However they are worded, all statements below give machine-learned estimates of the named method's results, not calculations or measurements. Some random noise has been added.

With ML-HSE06, the binding energy for the first-neighbour pair formed by Sc at a site normally held by Si and substitutional Na on the Si site in silicon (remark: all defects neutral) is 3.2 eV.
The dopant segregation energy (positive if the dopant prefers the semiconductor interior to every interface site) that ML-r2SCAN assigns to the Sc_i defect at the buried interface of amorphous Sc0.9Si0.1O1.55-covered Ge(001) (remark: an idealized interface; a learned potential made the glass) is -6.2 eV.
Q: What is the ML-r2SCAN+rVV10 relaxed work of separation (impurity left on the energetically preferred surface) for an interface holding 0.17 ML of Zr between Sn(100) and rock salt-type HfC(001) (remark: this method has passed no lab check, and failed one on pairs that react)? A: about 1.89 J/m².
In ML-HSE06, the neutral binding energy (referenced to the two isolated neutral defects, positive if pairing is favoured) associated with the S-on-Si substitution and the Zr_Si substitutional defect in adjacent positions in the silicon lattice is 1.95 eV.
For cubic BN with one C atom in place of a host N atom sitting right next to Au at an interstitial site, the ML-HSE06 neutral binding energy (referenced to the two isolated neutral defects, positive if pairing is favoured) is 3.4 eV.
For a system consisting of W substituting for B paired with interstitial Pd at nearest-neighbour distance in bulk hexagonal BN (remark: all defects neutral), the ML-HSE06 pair binding energy is about 1.8 eV.
Property: neutral complex binding energy; system: a pair of adjacent defects in fluorite CeO2 comprising H occupying one O site and a single Ce vacancy; ML-HSE06 value: 0.5 eV.
Note on F at an interstitial site in the first coordination shell of Na at an interstitial site in SiGe, ordered as zinc blende (the real alloy is random): pair binding strength (energy by which the neutral pair lies below its separate neutral constituents) with ML-HSE06 is 0.9 eV.
We consider Ce(111) on C54-type TiSi2(111) with 8.9 Cl atoms per square nanometre between them (remark: not checked against measurements), for which the ML-r2SCAN work of separation (relaxed separated slabs minus the joined interface, per unit area, with the impurity on its preferred side) is 0.8 J/m².
Applied to the Ta_i defect in the first coordination shell of substitutional Pt on the Cd site in CdTe, ML-HSE06 gives the pairing energy (isolated neutral defects minus neutral pair, positive if bound) as 2.16 eV.
The ML-r2SCAN number for the interfacial segregation energy (energy at the preferred interface site, taking the semiconductor interior as zero) of the Zn_i defect at an interface site in the TiAl2 (relaxed from COD 1528043)/Si(110) stack (remark: an idealized interface) is -2.0 eV.
ML-HSE06 puts the pair binding energy (neutral charge states, negative if unbound) for the 1NN complex of one Au atom in place of a host Zr atom with a single Co atom replacing Zr in ZrO2 at about 0.44 eV.
